Within an ML model of a learned potential, amorphous 35La2O3–57.1SiO2–7.9Al2O3 (mol%) is found to have a density of 4.59 g cm⁻³. trigonal Mn2ZnHgGe2F12 (P-31c) was studied in ML-r²SCAN+U, where its bulk elastic modulus equals 44.0 GPa. hexagonal FePt3 (P6_3/mmc) was studied in ML-r²SCAN, where its electrical resistivity at 300 K equals 16.7 μΩ-cm. Within ML-r²SCAN, tetragonal Sr2Ag3GaGe4 (P-4m2) is found to have an estimated energy gap of 0.00 eV.